{"compound": "crystalline PtRu gate on ZrO2", "method": "ML-r²SCAN", "remark": "a learned potential made the glass", "work of adhesion Wad for rigid separation [J/m^2]": 1.59}
{"compound": "In3Ru gate on HfO2", "method": "ML-r²SCAN", "remark": "a learned potential made the glass", "work of adhesion Wad for rigid separation [J/m^2]": 0.48}
{"compound": "largely disordered Au3Lu gate on SiO2", "method": "ML-r²SCAN", "remark": "a learned potential made the glass", "work of adhesion Wad for rigid separation [J/m^2]": 1.28}
{"compound": "largely disordered Ag3Ru on amorphous HfO2", "method": "ML-r²SCAN", "remark": "a learned potential made the glass", "work of adhesion Wad for rigid separation [J/m^2]": 0.98}
{"compound": "crystalline Zr3TiN4 gate on HfO2", "method": "ML-r²SCAN", "remark": "a learned potential made the glass", "work of adhesion Wad for rigid separation [J/m^2]": 2.15}
{"compound": "Pt3Rh gate on SiO2", "method": "ML-r²SCAN", "remark": "a learned potential made the glass", "work of adhesion Wad for rigid separation [J/m^2]": 0.46}
{"compound": "largely disordered Au3V on amorphous ZrO2", "method": "ML-r²SCAN", "remark": "a learned potential made the glass", "work of adhesion Wad for rigid separation [J/m^2]": 1.61}
{"compound": "crystalline TaNb gate on HfO2", "method": "ML-r²SCAN", "remark": "a learned potential made the glass", "work of adhesion Wad for rigid separation [J/m^2]": 3.17}
{"compound": "MoOs on amorphous SiO2", "method": "ML-r²SCAN", "remark": "a learned potential made the glass", "work of adhesion Wad for rigid separation [J/m^2]": 1.57}
{"compound": "Lu3Cd gate on SiO2", "method": "ML-r²SCAN", "remark": "a learned potential made the glass", "work of adhesion Wad for rigid separation [J/m^2]": 2.92}
{"compound": "Sb3Mo gate on HfO2", "method": "ML-r²SCAN", "remark": "a learned potential made the glass", "work of adhesion Wad for rigid separation [J/m^2]": 0.29}
{"compound": "Ta3Pb gate on Al2O3", "method": "ML-r²SCAN", "remark": "a learned potential made the glass", "work of adhesion Wad for rigid separation [J/m^2]": 0.67}
{"compound": "crystalline TaBeN2 gate on Al2O3", "method": "ML-r²SCAN", "remark": "a learned potential made the glass", "work of adhesion Wad for rigid separation [J/m^2]": 1.78}
{"compound": "IrAu gate on SiO2", "method": "ML-r²SCAN", "remark": "a learned potential made the glass", "work of adhesion Wad for rigid separation [J/m^2]": 0.10}
{"compound": "crystalline MoNb gate on HfO2", "method": "ML-r²SCAN", "remark": "a learned potential made the glass", "work of adhesion Wad for rigid separation [J/m^2]": 2.57}
{"compound": "Re3Pd on amorphous SiO2", "method": "ML-r²SCAN", "remark": "a learned potential made the glass", "work of adhesion Wad for rigid separation [J/m^2]": 0.71}
{"compound": "crystalline Ni3Mo gate on HfO2", "method": "ML-r²SCAN", "remark": "a learned potential made the glass", "work of adhesion Wad for rigid separation [J/m^2]": 2.25}
{"compound": "largely disordered PtY gate on HfSiO4, with 2 O/nm² at the interface", "method": "ML-r²SCAN", "remark": "a learned potential made the glass", "work of adhesion Wad for rigid separation [J/m^2]": 2.70}
{"compound": "crystalline PtC gate on HfO2", "method": "ML-r²SCAN", "remark": "a learned potential made the glass", "work of adhesion Wad for rigid separation [J/m^2]": 1.87}
{"compound": "V3Be gate on ZrO2", "method": "ML-r²SCAN", "remark": "a learned potential made the glass", "work of adhesion Wad for rigid separation [J/m^2]": 3.73}
{"compound": "MoSi gate on ZrO2, with 4.5 O/nm² at the interface", "method": "ML-r²SCAN", "remark": "a learned potential made the glass", "work of adhesion Wad for rigid separation [J/m^2]": 2.87}
{"compound": "crystalline Hf3La on amorphous ZrO2 with 4.5 O/nm² between them", "method": "ML-r²SCAN", "remark": "a learned potential made the glass", "work of adhesion Wad for rigid separation [J/m^2]": 3.98}
{"compound": "Zr3Rh gate on SiO2", "method": "ML-r²SCAN", "remark": "a learned potential made the glass", "work of adhesion Wad for rigid separation [J/m^2]": 2.82}
{"compound": "MoFe gate on HfO2", "method": "ML-r²SCAN", "remark": "a learned potential made the glass", "work of adhesion Wad for rigid separation [J/m^2]": 2.78}